Machine-learning estimates, not calculations

Crystal & Functional & Remark & Work of separation [J m-2] \\
\hline
CaTiO$_{3}$(001) (Pnma) with an YAlO$_{3}$(001) (Pnma) overlayer & ML-predicted r2SCAN+rVV10 & - & 3.37 \\
AlSb(100) (F$\bar{4}$3m) with a LiC(101) (Immm) overlayer & ML-predicted r2SCAN+rVV10 & - & 0.76 \\
CdTe(100) (F$\bar{4}$3m) with a CaS(100) (Fm$\bar{3}$m) overlayer & ML-predicted r2SCAN+rVV10 & - & 0.43 \\
LaZn(110) (Pm$\bar{3}$m) with a WSi$_{2}$(101) (I4/mmm) overlayer & ML-predicted r2SCAN+rVV10 & - & 2.85 \\
Re(0001) on TiSi2(001) (C54 structure) & ML-predicted r2SCAN+rVV10 & this method has passed no lab check, and failed one on pairs that react & 4.31 \\
DyNiSb(100) (F$\bar{4}$3m) with an YSi$_{2}$(10$\bar{1}$0) (P6/mmm) overlayer & ML-predicted r2SCAN+rVV10 & this method failed a lab check: work of separation & 2.18 \\
ZnSe$_{2}$(110) (Pa$\bar{3}$) with a Pt$_{6}$Si$_{5}$(001) (P2$_{1}$/m) overlayer & ML-predicted r2SCAN+rVV10 & this method failed a lab check: work of separation & 1.44 \\
Li$_{2}$O(111) (Fm$\bar{3}$m) with a Hf$_{2}$N$_{2}$S(0001) (P$\bar{3}$m1) overlayer & ML-predicted r2SCAN+rVV10 & - & 0.43 \\
GdSb(100) (Fm$\bar{3}$m) with an YRh$_{2}$(111) (Fd$\bar{3}$m) overlayer & ML-predicted r2SCAN+rVV10 & - & 2.64 \\
P42/n Nb3Si(100) on P4/mbm RbAlF4(001) & ML-predicted r2SCAN+rVV10 & this method failed a lab check: work of separation & 0.52 \\
Rb$_{2}$Se(111) (Fm$\bar{3}$m) with a SrMg(111) (Pm$\bar{3}$m) overlayer & ML-predicted r2SCAN+rVV10 & this method failed a lab check: work of separation & 0.61 \\
In(101) bonded to LiAlO$_{2}$(100) & ML-predicted r2SCAN+rVV10 & this method failed a lab check: a work of adhesion's change between two substrates & 0.36 \\